Neural-network predictions for known or invented materials:

Calculations on R-3c Al2O3(11-23) on F-43m BN(110) with ML-r²SCAN+rVV10 (remark: this method failed a lab check) yield a work of separation W_sep of 1.5 J/m².
With ML-r²SCAN+rVV10, we obtain for R-3m strontium cyanamide (01-12) covered by Cmcm dysprosium chloride (010) (remark: this method failed a lab check) a work of separation W_sep of 0.3 J/m².